{"compound": "Mg11MoSn6", "space_group": "P-31m", "method": "ML-DFT (r2SCAN)", "compression modulus [GPa]": 50}
{"compound": "BeCdSn2P4", "space_group": "I-4", "system": "at 300 K", "method": "ML-DFT (r2SCAN)", "isotopically pure κph [W m-1 K-1]": 20}
{"compound": "Pa2Al4Co2Ni", "space_group": "Pmn21, No. 31", "method": "ML-DFT (r2SCAN)", "estimated Eg [eV]": 0.0}
{"compound": "HfV2Pd9", "space_group": "P4/mmm, No. 123", "system": "(101) surface", "method": "an ML model of the study of adsorption in HSE06 (starting from r2SCAN+rVV10's structures)", "hybrid-DFT (HSE06) adsorption energy for *O [eV]": -1.2}
{"compound": "Co3Cu13", "space_group": "Im-3m, No. 229", "system": "(110) surface", "method": "ML-r2SCAN+rVV10", "E_surf [J/m^2]": 2.1}
{"compound": "C11H15N5O6", "space_group": "P21", "system": "Au on O's site, in the growth that favours it most", "method": "ML-r2SCAN with HSE06 band edges", "remark": "further charges may be stable", "ΔHf (EF = E_VBM + Eg/2) [eV]": 3.0}
{"compound": "Im-3m Li(110) on P42/mnm SnO2(100)", "method": "ML-r2SCAN+rVV10", "remark": "this method failed a lab check", "ideal work of separation [J/m^2]": 3.5}
{"compound": "a-Ta–N (81 at.% Ta and 19 at.% N)", "method": "ML-DFT (r2SCAN)", "remark": "a learned potential made the glass", "formation energy relative to the pure elements [eV/atom]": -0.3}